Rough figures, taken from calculations and perturbed at random

compound & space group & case & theory & remark & result \\
\hline
bulk hexagonal BN & - & +1 state of Li_i & approximate r2SCAN & - & rate-limiting migration barrier (within the (0 0 1) plane) 0.36 eV \\
germanium & - & substitutional B on the Ge sublattice diffusing with a Ge vacancy [-1] & approximate HSE06 & At the lowest form or the saddle a carrier is only weakly bound, and spreads over much of the supercell & energy barrier for diffusion (excluding formation) (in all three dimensions) 2.23 eV \\
GaP & - & mobile interstitial Al, q = +1, zinc-blende & approximate r2SCAN & - & kinetic barrier to long-range diffusion (in all three dimensions) 1.38 eV \\
GeO2 & P3121 & interstitial S diffusion, α-quartz, charge 0 & approximate r2SCAN & - & migration energy (along [0 0 1]) 1.23 eV \\
silicon & - & H interstitial [-1] & approximate HSE06 & - & diffusion barrier (in all three dimensions) 0.63 eV \\
BeO & P63mc & P interstitial with charge -1, wurtzite & approximate r2SCAN & - & hopping barrier for long-range diffusion (in all three dimensions) 1.08 eV \\
HfO2 & - & As atom at an interstitial site carrying total charge +5, polar orthorhombic & approximate HSE06 & - & rate-limiting migration barrier (along [0 0 1]) 2.31 eV \\
TiO2 & P42/mnm & Ga hopping via vacancies, rutile, on Ti's site, paired with a vacancy of Ti, charge -5 & approximate r2SCAN & The guest and the vacancy have formal charges of one sign, so they may repel, and be kept together only by the definition & migration barrier (within the (0 0 1) plane) 2 eV \\